tin iridium oxide Sn15IrO32 (Imm2) by ML-HSE06 -> predicted band gap 1.71 eV
amorphous Ho0.6Si0.4O1.7 on Si by ML-r2SCAN with hybrid band edges (remark: a learned potential made the glass; this method failed a lab check; 4f levels left out) -> electron barrier 2.06 eV
1L-PbI2 contacted by NbN(100) by ML-r2SCAN+rVV10 -> unrelaxed work of separation 1.02 J/m²
VWPd6 (P-6m2), (10-11) surface by ML-r2SCAN -> work function 4.63 eV
melt-quenched amorphous Ga–Ge–S (7 at.% Ga, 17 at.% Ge and 76 at.% S) by ML-r2SCAN+D3 (remark: a learned potential made the glass) -> predicted gap without tail states 2.12 eV
titanium chromium gallium carbide TiCr3Ga2C2 (P3m1) by ML-r2SCAN -> energy of formation -0.30 eV per atom
AlCdAgTe2Se (P21/c), (001) surface by ML-r2SCAN+rVV10 -> surface energy 0.32 J/m²
In2Fe5Ge3Ir10 (Fddd), (011) surface by ML-BEEF-vdW, on RPBE's structures -> adsorption energy of N by BEEF-vdW -0.01 eV
cubic SrF2(110)/monoclinic As2Te3(001) junction by ML-r2SCAN+rVV10 with HSE06 band edges -> valence offset (film less substrate) -4.23 eV
melt-quenched amorphous Al0.41Y0.33Hf0.14Ta0.12Ox by ML-r2SCAN+rVV10 (remark: a learned potential made the glass) -> Young's modulus 128 GPa
Ag15Na6Rb3K4Cs2As10 (P-31c) by ML-r2SCAN+rVV10 -> shear modulus 14.5 GPa
Ba5YSe6 (P-6) by ML-r2SCAN+rVV10 -> bulk modulus 43.9 GPa
titanium beryllium boride Ti4BeB7 (P-6m2), (10-13) slab by ML-r2SCAN -> surface energy 3.41 J/m²
interface between crystalline HfNbC2 and Al2O3, with 4.5 O/nm² at the interface by ML-r2SCAN (remark: a learned potential made the glass; this method failed a lab check) -> effective work function 3.82 eV
InGaAs (In content 25%)–Al0.5625Ga0.4375As0.4375Sb0.5625 heterointerface grown on InP(001) by ML-HSE06 + spin-orbit coupling (remark: this method failed a lab check) -> electron barrier from the first layer into the second 0.97 eV
palladium platinum telluride PdPt2Te2 (P-1) by ML-HSE06 -> predicted band gap 0.00 eV